Machine-learning estimates, not calculations

Within ML-HSE06, the F_O-Be_i complex in monoclinic ZrO2 [P21/c] (remark: shallow levels aren't counted) is found to have a +3/+1 level relative to the VBM of 4.03 eV.
Within ML-HSE06, a F atom at an interstitial site beside a Ge atom occupying a Ti site in rutile TiO2 is found to have a binding energy of the neutral pair of -0.06 eV.
Within ML-HSE06, Na on Al's site next to interstitial O in 2H-AlN (remark: shallow levels aren't counted) is found to have a transition level below conduction band (-1/-2) of 3.5 eV.
Within ML-estimated HSE06, the Al_Ge substitutional defect with the Be-on-Ge substitution as its nearest neighbour in diamond-cubic Ge is found to have a fixed-charge binding energy (q = -1) of -0.23 eV.
Interstitial Se diffusion in GeO2 [P42/mnm] (rutile, charge 0) was studied in ML-HSE06, where its migration barrier equals 0.75 eV.
A nearest-neighbor pair of a Li_i interstitial and a Ti_Ga substitution in wurtzite GaN was studied in estimated HSE06 (remark: shallow levels aren't counted), where its ε(+2/+1) referenced to the valence band edge equals 2.32 eV.
N on O's site next to interstitial Fe in polar orthorhombic HfO2 was studied in ML-HSE06 (remark: shallow levels aren't counted), where its thermodynamic +6/+3 level above the valence band equals 1.02 eV.
The nearest-neighbour configuration of one C atom in place of a host N atom and Mg occupying one Si site in Si2N2O [Cmc21] was studied in surrogate HSE06, where its binding energy of the pair in charge state -1 equals 0.46 eV.
One B atom in place of a host Si atom adjacent to the Au_Si substitutional defect in SiGe, ordered as zinc blende (the real alloy is random) was studied in ML-HSE06 (remark: shallow levels aren't counted), where its ε(0/-1) referenced to the valence band edge equals 0.19 eV.
Within estimated HSE06, interstitial Co, q = +2 in bixbyite Sc2O3 is found to have a migration barrier of 1.73 eV.
W migration by the vacancy mechanism in C [Fd-3m] (diamond-cubic, on C's site, paired with a vacancy of C, charge -1) was studied in ML-HSE06, where its migration barrier equals 8.14 eV.
Vacancy-mediated Lu_Zn (V_Zn partner) in the -1 charge state in ZnSe [F-43m] (zinc-blende) was studied in surrogate r2SCAN, where its migration energy equals 1.6 eV.
Within ML-HSE06, substitutional Sr on the Hf site paired with substitutional Si on the O site at nearest-neighbour distance in HfZrO4 [Pc] (an ordered alloy) (remark: shallow levels aren't counted) is found to have a 0/-2 ionization level above the VBM of 3.4 eV.
Within ML-HSE06, the 1NN complex of substitutional Re on the Ti site with Na on the Sr sublattice in antiferrodistortive SrTiO3 is found to have a binding energy with the Fermi level at the host's own trapped hole's level of 0.16 eV.
Within ML-HSE06, a vacancy left by a missing Si atom next to the Ge-on-Si substitution in Si-I is found to have a binding energy of the +1 complex of 0.5 eV.
Within surrogate HSE06, tungsten replacing silicon adjacent to the vanadium interstitial in 4H-SiC (remark: shallow levels aren't counted) is found to have a trap level Et − Ev (4+/3+) of 0.04 eV.